Surrogate-model predictions

estimated HSE06 gives an O interstitial beside a S atom occupying an O site in Hf0.5Zr0.5O2 in hafnia's polar orthorhombic form, with Hf and Zr in alternate (001) planes (remark: shallow levels aren't counted) a distance of the +2/0 level below the conduction band of 3.02 eV. surrogate r2SCAN predicts that the interstitial Si atom in charge state 0 in monoclinic ZrO2 has a migration enthalpy of 2.26 eV. ML-predicted HSE06 predicts that Ga-site Ba with an adjacent Ga vacancy in charge state -4 in Ga2O3 in C2/m (β-phase) has a migration energy of 2.39 eV. ML-HSE06 gives the F-on-O substitution immediately neighbouring As at a site normally held by Al in theta-Al2O3 in C2/m a pair binding energy (As_Al(-2) + F_O(+1) → As_Al–F_O(-1)) of 2.47 eV. estimated HSE06 gives S interstitial in the 0 charge state in HfO2 in P21/c (monoclinic) a migration enthalpy of 1.74 eV. ML-estimated HSE06 predicts that the nearest-neighbour configuration of an empty Si lattice site and the Sn_C substitutional defect in 3C-SiC (remark: shallow levels aren't counted) has a ε(+2/+1) − E_V of 0.41 eV. estimated HSE06 gives a complex of As occupying one Si site and a single Zn atom replacing Si at nearest-neighbour separation in alpha-quartz SiO2 in P3221 (remark: shallow levels aren't counted) a ε(0/-1) above the valence band maximum of 1.86 eV. ML-HSE06 gives a nearest-neighbor pair of P on the Sn site and Al at a Sn site in rutile SnO2 in P42/mnm (remark: shallow levels aren't counted) a (+2/+1) level measured from the valence band maximum of 0.17 eV. ML-HSE06 predicts that Be at an interstitial site directly beside the Au_Si substitutional defect in Si-I has a charge-neutral pair binding energy of 1.34 eV. surrogate HSE06 gives the nearest-neighbour configuration of the Mn_i defect and the Co_i defect in wurtzite ZnO a binding energy in the neutral charge state of 0.49 eV. estimated r2SCAN gives migration of interstitial Se in La2O3 in P-3m1 (hexagonal, charge -2) an activation energy for migration of 1.14 eV. surrogate HSE06 gives Ti on W's site next to interstitial C in 2H-WS2 in P63/mmc (remark: shallow levels aren't counted) a E(0/-1) − E_VBM of 1.34 eV. ML-estimated HSE06 predicts that the nearest-neighbour configuration of a single Be atom replacing Si and a single Hf atom replacing Si in β-Si3N4 in P63/m (remark: shallow levels aren't counted) has a location of ε(-1/-2) above the valence band edge of 1.54 eV. ML-HSE06 gives an extra Mo atom between lattice sites directly beside As substituting for S in bulk 2H-MoS2 (remark: shallow levels aren't counted) a +1/0 level, VBM-referenced of 1.34 eV. ML-predicted HSE06 predicts that the first-neighbour pair formed by the Sn-on-C substitution and Ba on the C sublattice in diamond (remark: shallow levels aren't counted) has a transition level above valence band (0/-1) of 4.24 eV. ML-predicted HSE06 gives C on N's site next to interstitial F in wurtzite GaN in P63mc (remark: shallow levels aren't counted) a charge transition level (0/-1) below the conduction band minimum of 1.38 eV. ML-estimated HSE06 predicts that the Ti-on-Ge substitution directly beside the Na_i defect in diamond-cubic Ge in Fd-3m has a binding energy at E_F = the conduction band's bottom of 0.13 eV. ML-predicted HSE06 hybrid DFT gives a vacancy of O next to interstitial vanadium (V, which isn't a vacancy) in α-quartz GeO2 in P3121 a binding energy (positive if they attract) (v_O(0) + vanadium_i(+1) → v_O–vanadium_i(+1)) of 0.64 eV. ML-predicted HSE06 predicts that Zn at a site normally held by Ti paired with one Mg atom in place of a host Ti atom at nearest-neighbour distance in anatase TiO2 in I41/amd (remark: shallow levels aren't counted) has an energy of the 0/-2 transition below the conduction band bottom of 2.36 eV. ML-predicted HSE06 gives the Fe-on-Al substitution with a single Al vacancy as its nearest neighbour in wurtzite AlN (remark: shallow levels aren't counted) an energy of the 0/-1 transition above the valence band top of 1.92 eV.